Machine-learning estimates, not calculations

{"formula": "β-Si3N4", "sg": "P63/m", "case": "complex of Al substituting for Si and a Sn atom occupying a Si site", "xc": "ML-estimated HSE06", "pair binding energy (Al_Si(-1) + Sn_Si(0) → Al_Si–Sn_Si(-1)) [eV]": -0.09}
{"formula": "alpha-Al2O3", "sg": "R-3c", "case": "Fe on Al's site next to Mg on Al's site", "xc": "ML-predicted HSE06", "remark": "shallow levels aren't counted", "transition level for +1/0 relative to the VBM [eV]": 0.85}